Surrogate-model predictions

## monoclinic HfO₂ (space group P2₁/c), migration of the palladium interstitial, neutral
surrogate r2SCAN results
migration barrier: 2.32 eV

## rutile GeO₂ (space group P4₂/mnm), vacancy-assisted diffusion of substitutional gallium on germanium sites, -5 charge state
ML-HSE06 results
migration barrier: 2.47 eV